| Crystal | Symmetry | System | Functional | Remark | Result |
|---|---|---|---|---|---|
| CaCuSn₂ | #63 | - | ML-r2SCAN meta-GGA | - | formation enthalpy -0.39 eV/atom |
| Cmcm Fe₃Al₂Si₄(010) grown on P4₂/nmc ZrO₂(100), coincidence cell 2 | - | - | ML-r2SCAN+rVV10 | this method failed a lab check | work of separation W_sep 2.03 J m-2 |
| β-Al₀.₅In₀.₂₅Ga₁.₂₅O₃/β-Al₁.₅Ga₀.₅O₃ interface (substrate: β-Al₁.₂₅Ga₀.₇₅O₃(010)) | - | - | an ML model of a dielectric-dependent hybrid+SOC | this method failed a lab check | hole barrier from β-Al₀.₅In₀.₂₅Ga₁.₂₅O₃ into β-Al₁.₅Ga₀.₅O₃ 0.31 eV |
| MnPdTe | #62 | neutral missing Te atom (VTe), in the tellurium-rich limit | ML-r2SCAN meta-GGA | - | formation enthalpy 2.07 eV |
| glassy Al₂₄.₃Si₁₆.₉O₃₅.₉N₂₂.₉ | - | - | ML-r2SCAN+rVV10 | a learned potential made the glass | elastic modulus 173 GPa |
| AgBi2IrO6 | R3 | - | ML-r2SCAN meta-GGA | - | estimated energy gap 0.10 eV |
| W₂C₃ | #194 | - | ML-HSE06 hybrid DFT | - | estimated energy gap 0.00 eV |
| ScNbO4 | P2/c | - | ML-r2SCANh | - | total (electronic + ionic) dielectric constant 24.1 |